Estimated by a model fitted to DFT

ML-predicted HSE06 hybrid DFT gives a Zn–Fe defect pair (Zn_Al–Fe_i) in AlN (remark: shallow levels aren't counted) a (0/-1) thermodynamic transition level above the valence band edge of 4.12 eV.

ML-estimated HSE06 hybrid DFT predicts that a Lu–O defect pair (Lu_Hf–O_i) in monoclinic HfO2 (remark: shallow levels aren't counted) has a (+1/0) thermodynamic transition level above the valence band edge of 1.19 eV.

ML-predicted HSE06 hybrid DFT gives a Be–Cd defect pair (Be_Cd–Cd_i) in CdTe (remark: shallow levels aren't counted) a (+2/0) thermodynamic transition level above the valence band edge of 1.38 eV.

ML-estimated HSE06 hybrid DFT predicts that Al on Zr's site next to W on Hf's site in HfZrO4 (space group Pc) (an ordered alloy) (remark: shallow levels aren't counted) has a (0/-1) thermodynamic transition level above the valence band edge of 3.74 eV.

ML-predicted HSE06 hybrid DFT gives an Ag–F defect pair (Ag_Al–F_O) in α-Al2O3 (space group R-3c) (remark: shallow levels aren't counted) a (+2/+1) thermodynamic transition level above the valence band edge of 0.07 eV.

ML-predicted HSE06 hybrid DFT predicts that P on C's site next to interstitial H in C (space group Fd-3m) has an association energy (isolated defects minus complex) for (P_C-H_i)^{+1} from P_C^{+1} + H_i^{0} of -0.22 eV.

surrogate HSE06 hybrid DFT predicts that a Nb–Cr defect pair (Nb_Si–Cr_i) in orthorhombic Si2N2O (space group Cmc21) (remark: shallow levels aren't counted) has a (+3/+2) thermodynamic transition level above the valence band edge of 0.53 eV.

ML-estimated HSE06 hybrid DFT predicts that a N–vacancy defect pair (N_O–Vac_Ti) in tetragonal SrTiO3 has an association energy (isolated defects minus complex) for (N_O-Vac_Ti)^{0} from N_O^{+4} + Vac_Ti^{-4} of 2.46 eV.